Learned estimates of DFT results (not first-principles results).

amorphous Er0.6Sc0.4O1.5 on 4H-SiC by ML-r2SCAN with hybrid band edges (remark: a learned potential made the glass; this method failed a lab check; 4f levels left out) -> electron barrier 0.22 eV
SMn3(PO4)3 [Imma] by ML-r2SCAN+U (remark: without LO-TO splitting) -> top optical phonon 1258 cm-1
Zr4GaC2P2(0001) surface [P6_3mc] by ML-PBEsol -> surface energy 1.70 J/m2
monolayer GaTe supported on Co(10-10) by ML-r2SCAN+rVV10 -> unrelaxed work of separation 1.02 J/m²
ScNi2Ga/GaP(100) stack by ML-r2SCAN -> interface energy 0.09 J/m²
Ba6V2GeSe12 [Pm] by ML-HSE06 -> estimated band gap 1.43 eV
monolayer SnSe2 supported on Pd(110) by ML-r2SCAN+rVV10 with HSE06 band edges (remark: this method failed a lab check) -> electron barrier 0.18 eV
C12H10Br2O [Pc] by ML-r2SCAN+rVV10 -> hole mass 6.6 m_e
MgBr2(0001) grown on PbTe(100) by ML-r2SCAN+rVV10 (remark: this method failed a lab check) -> work of separation 0.21 J/m²
ScWO4 [P-1] by ML-r2SCAN+rVV10 -> bulk modulus 195 GPa
K2Rb2ReTc3O16 [P2_1] by ML-r2SCAN -> hole mass 33 m_e
Cs2SrTe2O6 [P2] by ML-r2SCAN -> electronic permittivity by r2SCAN 2.96
amorphous Co40Fe35Ba13Hf12 by ML-r2SCAN (remark: a learned potential made the glass; the modulus is about 15% above a fully relaxed glass's) -> Young's modulus 68 GPa
TaN on SiGe(110) by ML-r2SCAN -> interface energy -0.24 J/m²
copper titanium oxide Cu2Ti5O11 [P1] by ML-r2SCAN+U -> hole mass 10.5 m_e
Ca2AuMg2P3 [P63/mmc], Cl on P's site, in the growth that favours it most by ML-r2SCAN with HSE06 band edges (remark: further charges may be stable) -> formation energy with Fermi level in mid gap 1.58 eV
amorphous Zr0.48Al0.34La0.11B0.07OxNy (N/(N+O) = 0.45) by ML-r2SCAN+rVV10 (remark: a learned potential made the glass) -> formation energy -2.53 eV/atom
MgGe2O5 [Cmcm] by ML-r2SCAN -> static permittivity 11.7
Al3Zr gate electrode on amorphous HfO2, with 7 O/nm² at the interface by ML-r2SCAN (remark: a learned potential made the glass) -> unrelaxed work of separation 3.05 J/m²
Ba(110) coating on Pt2Si(100) by ML-r2SCAN+rVV10 (remark: this method failed a lab check) -> work of separation 2.52 J/m²
amorphous Si0.87Al0.13OxNy (N/(N+O) = 0.7) by ML-r2SCAN with HSE06's shift (remark: a learned potential made the glass; this method failed a lab check) -> estimated Tauc gap 4.91 eV
Ba3Sn3S2O4 [P-62m] by ML-r2SCAN+rVV10 -> shear modulus 23.6 GPa
K2MnF6 [Fm-3m] by ML-r2SCAN+U and HSE06 -> electronic permittivity 2.10
strontium yttrium tantalum oxide Sr2YTaO6 [Fm-3m] by ML-r2SCAN -> mean electron mass 0.69 m_e
Zn2SiO4 [Pnma], arsenic substituting for silicon, at the chemical potential limit most favorable to the defect by ML-r2SCAN with HSE06 band edges (remark: further charges may be stable) -> formation energy with Fermi level in mid gap 0.04 eV
rubidium indium arsenide Rb9In4As7 [I4_1/acd] by ML-GW (G0W0 from r2SCAN) -> estimated band gap 1.57 eV
barium magnesium tin arsenide BaMgSnAs2 [Cmc2_1], pair of Ba_Sn and Sn_Ba antisite defects, charge: 0 by ML-r2SCAN+rVV10 -> energy to exchange two nearby atoms 1.24 eV
W [Im-3m], gallium dissolved at low concentration by ML-r2SCAN -> heat of solution from its element 0.75 eV
monolayer phosphorene on Sb(01-12) by ML-r2SCAN+rVV10 with HSE06 band edges (remark: this method failed a lab check) -> electron barrier 0.50 eV
alpha-PbO2-type ZnF2, interstitial fluorine by ML-r2SCAN with HSE06 band edges (remark: further charges may be stable) -> transition level above valence band (+1/0) 0.75 eV
Sr2La4Sb3N2 [I4/mmm] by ML-r2SCAN+rVV10 -> estimated band gap 0.00 eV
TiN(001) coating on Mo-terminated SrMoO3(001) by ML-r2SCAN+rVV10 (remark: this method failed a lab check) -> work of separation 2.29 J/m²